Surrogate-model predictions

P63/mmc K3Sb(10-10) on Pnma BaCu2S2(100)
functional: ML-estimated r²SCAN+rVV10
ideal work of separation: 1.1 J m-2